Rough figures, taken from calculations and perturbed at random

Within approximate HSE06, Mg on the Al sublattice immediately neighbouring a vacancy on the O sublattice in rhombohedral perovskite LaAlO3 is found to have a binding energy (positive if they attract) (Fermi level at the valence band's top) of -0.02 eV.
Within approximate HSE06, the nearest-neighbour configuration of the O_N substitutional defect and a vacant Al site in wurtzite AlN (remark: v_Al can rearrange into a lower defect) is found to have a binding energy when E_F lies at the conduction band's bottom of 2.36 eV.
The Y_Ge-V_O complex in quartz-type GeO2 was studied in approximate HSE06 (remark: Y_Ge can rearrange into a lower defect), where its binding energy (positive if they attract) (Y_Ge(-1) + v_O(+2) → Y_Ge–v_O(+1)) equals 2.66 eV.
Al on Si's site next to N on Si's site in silicon was studied in approximate HSE06, where its binding energy (positive if they attract) (Fermi level at the conduction band's bottom) equals 0.78 eV.
Within approximate HSE06, a single O interstitial immediately neighbouring the Ta-on-Hf substitution in HfZrO4 (space group Pc) (an ordered alloy) (remark: the host may rearrange around Ta_Hf–O_i(-3); the host may rearrange around Ta_Hf–O_i(-4); some electrons of Ta_Hf–O_i(-4) may be the host's own) is found to have a transition level above valence band (-3/-4) of 5.34 eV.
Ca in place of one Al atom next to Cl substituting for O in α-Al2O3 (space group R-3c) was studied in approximate HSE06, where its charge transition level (+1/0) below the conduction band minimum equals 7.25 eV.
Within approximate HSE06, substitutional C on the O site next to the F interstitial in monoclinic ZrO2 (remark: C_O–F_i(-1) can rearrange into a lower defect; the host may rearrange around C_O–F_i(-1); C_O–F_i can rearrange into a lower defect) is found to have a CBM-referenced depth of ε(-1/-3) of 1.28 eV.
Hf occupying one In site adjacent to one Al atom in place of a host Zn atom in crystalline InGaZnO4, with Ga and Zn ordered in rows was studied in approximate HSE06, where its binding energy (positive if they attract) (Fermi level at the conduction band's bottom) equals -0.16 eV.
Substitutional titanium on the silicon sublattice beside substitutional sulfur on the carbon sublattice in 4H-SiC was studied in approximate HSE06, where its transition level above valence band (+1/0) equals 2.63 eV.
Sr occupying one Hf site immediately neighbouring Mg occupying one Hf site in polar orthorhombic HfO2 was studied in approximate HSE06 (remark: the host may rearrange around Mg_Hf–Sr_Hf(-2)), where its fixed-charge binding energy (q = -2) equals 1.04 eV.
La on Zr's site next to Y on Zr's site in zircon, ZrSiO4 was studied in approximate HSE06, where its charge transition level (-1/-2) below the conduction band minimum equals 5.48 eV.
Within approximate HSE06, a single B atom replacing C immediately neighbouring Al substituting for C in diamond is found to have a 0/-1 level, VBM-referenced of 2.23 eV.
Within approximate HSE06, substitutional magnesium on the silicon sublattice next to sulfur at an oxygen site in alpha-quartz SiO2 (space group P3221) (remark: Mg_Si–S_O(+3) has rearranged away from the named sites; Mg_Si–S_O(+3) may not be converged; the host may rearrange around Mg_Si–S_O(+3)) is found to have a ε(+3/+2) referenced to the valence band edge of 0.74 eV.
The Al_Mg-Na_Mg pair in rock-salt MgO was studied in approximate HSE06, where its binding energy associated with Al_Mg(+1) + Na_Mg(-1) → Al_Mg–Na_Mg(0) equals 0.61 eV.
The nearest-neighbour pair of B occupying one Ga site and substitutional C on the Ga site in alpha-GaN was studied in approximate HSE06, where its binding energy of the neutral pair equals 0.84 eV.
The Al_Si-B_Si complex in β-Si3N4 was studied in approximate HSE06, where its -1/-2 level, VBM-referenced equals 1.52 eV.
The interstitial Ti atom [+1] in BAs (space group F-43m) (zinc-blende, unpaired electrons: 3) was studied in approximate HSE06 (remark: If the spin changes on the way, to 1 unpaired electrons, the barrier in r2SCAN could be as low as 2.75 eV; If the spin changes on the way, to 1 unpaired electrons, the barrier in HSE06 could be as low as 2.76 eV), where its migration energy (in all three dimensions) equals 3.31 eV.
F on S's site next to a vacancy of Mo in bulk 2H-MoS2 was studied in approximate HSE06, where its position of the -1/-2 level above the VBM equals 1.33 eV.
Within approximate r2SCAN, interstitially diffusing Ca carrying total charge +2 in hexagonal La2O3 is found to have a kinetic barrier to long-range diffusion (within the (0 0 1) plane) of 1.56 eV.
Within approximate HSE06, the nearest-neighbour configuration of Cl substituting for O and a single Na atom replacing Zn in wurtzite ZnO (remark: a level of Na_Zn may be missing) is found to have a binding energy (positive if they attract) (Cl_O(+1) + Na_Zn(-1) → Cl_O–Na_Zn(0)) of 0.89 eV.
Pd substituting Au and migrating via a Au vacancy in fcc Au was studied in approximate r2SCAN, where its long-range migration barrier (in all three dimensions) equals 1.53 eV.
Sulfur replacing an oxygen atom paired with a gallium atom at an interstitial site in β-Ga2O3 was studied in approximate HSE06 (remark: S_O–Ga_i(+7) may not be converged; S_O–Ga_i(+5) may not be converged), where its ε(+7/+5) above the valence band maximum equals 0.03 eV.
Within approximate r2SCAN, Ge_Ti + V_Ti complex carrying total charge -4 in anatase TiO2 (remark: The r2SCAN search in 96 sites also met a path whose top is at only about 2.0 eV) is found to have a migration enthalpy (within the (1 0 -1) plane) of 2.86 eV.
Within approximate HSE06, Ga replacing a Si atom beside Ga in place of one Si atom in zinc-blende SiGe (an ordered alloy) is found to have a binding energy (positive if they attract) (Fermi level at the conduction band's bottom) of -0.26 eV.
Mn on interstitial sites [+2] in GaAs (zinc-blende, unpaired electrons: 5) was studied in approximate HSE06, where its rate-limiting migration barrier (in all three dimensions) equals 0.72 eV.
Within approximate r2SCAN, Al migration by the interstitial mechanism in SnO (space group P4/nmm) (tetragonal, charge +3) (remark: The lowest form's or the saddle's largest moves, in the smaller cell and then in HSE06, add up to over 0.8 Å, so HSE06's value is less sure) is found to have an energy barrier for diffusion (excluding formation) (within the (0 0 1) plane) of 1.39 eV.
A nearest-neighbor pair of Re substituting for W and N at a Se site in 2H-WSe2 was studied in approximate HSE06 (remark: the donor level of Re_W is probably too deep), where its E_B (neutral) equals 1.54 eV.
Within approximate HSE06, Zn on Sn's site in rutile SnO2 is found to have a 0/-1 ionization level above the VBM of 0.47 eV.